Rough figures, taken from calculations and perturbed at random

Compound; Space group; Case; Functional; Migration barrier (along [0 0 1]) [eV]
HfO2; Pca21; interstitial Co diffusion, polar orthorhombic, charge 0, unpaired electrons: 1; approximate r2SCAN; 1.83